# Predictions of a model fitted to DFT

Task: estimate the ML-HSE06 result for the point defect N_Fe in FeN₄Y₃ in P4̄3m (remark: further charges may be stable).
Answer: (0/1-) thermodynamic transition level above the valence band edge 1.53 eV

Task: estimate the ML-r2SCAN+rVV10 result for InSe(0001) (P6₃/mmc) with a hexagonal GaN(101̄0) overlayer (remark: this method failed a lab check).
Answer: work of separation 0.38 J m⁻²